crystal	symmetry	method	result
In15WSe16S8	Cm, #8	ML-r²SCAN and r²SCAN+rVV10	electronic part of the relative permittivity (εel) 5.48
CsRbBa4Eu2O12	Pnma	ML-HSE06	electronic part of the relative permittivity (εel) 3.48
GeF4	I4/mmm, #139	ML-r²SCAN and r²SCAN+rVV10	electronic part of the relative permittivity (εel) 2.28
Sr3PAs	Pmmn, #59	ML-HSE06	electronic part of the relative permittivity (εel) 7.22
NaBiSe2	Pmm2, #25	ML-HSE06	electronic part of the relative permittivity (εel) 10.5
TiZr3O8	P1, #1	ML-r²SCAN	electronic contribution to the dielectric constant from r2SCAN 5.30
Mg(PO3)2	P21/c, #14	ML-r²SCAN and r²SCAN+rVV10	electronic part of the relative permittivity (εel) 2.46
K2Mo3PdSe8	P1, #1	ML-r²SCAN	electronic part of the relative permittivity (εel) 9.8